Source of all values: a machine-learned model estimating the named method's output, not calculations or measurements. Some random noise has been added.

In ML-estimated HSE06, the complex binding energy (sum of the two neutral formation energies minus that of the neutral pair) associated with one Cl atom in an interstitial position adjacent to Sb occupying one Sc site in bixbyite Sc2O3 is 4.8 eV.
With exchange and correlation described by ML-estimated HSE06, the neutral binding energy (referenced to the two isolated neutral defects, positive if pairing is favoured) for one Zr atom in place of a host Hf atom and the F_O substitutional defect side by side in monoclinic HfO2 is 1.3 eV.
Result for the nearest-neighbour configuration of one Te atom in place of a host O atom and one Ta atom in place of a host Hf atom in monoclinic HfO2, ML-estimated HSE06 level, binding energy (neutral pair relative to its separate neutral parts, positive if bound): 0.13 eV.
Within ML-estimated HSE06, the neutral-pair binding energy (positive when the pair is more stable than its separate neutral parts) for Au substituting for La as a nearest neighbour of the Hf-on-Al substitution in LaAlO3 comes to 3.73 eV.
For Nb on the Zn sublattice immediately neighbouring one Cu atom in an interstitial position in ZnO (P63mc), the pair binding energy (neutral charge states, negative if unbound) at the ML-estimated HSE06 level of theory is 0.17 eV.
For Ta substituting for Te in the first coordination shell of an extra Fe atom on the monolayer in monolayer MoTe2, ML-estimated HSE06 gives the binding energy (drop in energy from two distant neutral defects to one neutral pair) as 1.5 eV.
Estimated neutral binding energy (referenced to the two isolated neutral defects, positive if pairing is favoured) for the Se_O substitutional defect in the first coordination shell of a single Zr interstitial in rutile GeO2 (ML-estimated HSE06): about 0.5 eV.
Evaluating the defect binding energy (pair and separate parts all uncharged, positive means bound) for Sb on the Zr sublattice as a nearest neighbour of the Zr vacancy in monoclinic ZrO2 with ML-estimated HSE06 gives 3.75 eV.
Entry for the Bi_C substitutional defect in the first coordination shell of the Mn interstitial in 3C-SiC: ML-estimated HSE06 pair dissociation energy (energy needed to split the neutral pair into isolated neutral defects) = 0.1 eV.
The defect-defect binding energy for F occupying one O site and Si on the O sublattice on neighbouring sites in CeO2 (remark: all defects neutral), according to ML-estimated HSE06, is 1.2 eV.
The ML-estimated HSE06 functional places the complex binding energy (sum of the two neutral formation energies minus that of the neutral pair) for an interstitial S atom next to P at a site normally held by N in AlN at 0.6 eV.
Our ML-estimated HSE06 estimate of the binding energy (separated minus paired, all defects neutral) for the nearest-neighbour configuration of an empty N lattice site and substitutional W on the Si site in Si2N2O is 4.1 eV.
The defect-defect binding energy for monolayer MoS2 with a single As atom replacing S sitting right next to P occupying one Mo site (remark: all defects neutral), according to ML-estimated HSE06, is about 0.82 eV.
